# Neural-network predictions

| crystal | space group | functional | valence-band separation E<sub>v1</sub> − E<sub>v2</sub> [eV] |
|---|---|---|---|
| C<sub>14</sub>H<sub>19</sub>ClN<sub>2</sub> | #2 | ML-r2SCAN+rVV10 | 0.02 |
| Ag<sub>2</sub>I<sub>14</sub>K<sub>4</sub>PbRh<sub>2</sub> | #164 | ML-r2SCAN+rVV10 | 0.01 |